1. ScAl$_3$ (110) on a RuIn$_3$ (100) substrate: ML-r2SCAN+rVV10 with HSE06 band edges (remark: this method failed a lab check) electron Schottky barrier 0.2 eV
2. junction between LaYO$_3$ and BaTiO$_3$ on a (001) LaInO$_3$ substrate: an ML model of a dielectric-dependent hybrid with spin–orbit coupling (remark: this method failed a lab check) valence band offset (LaYO$_3$ relative to BaTiO$_3$) -0.5 eV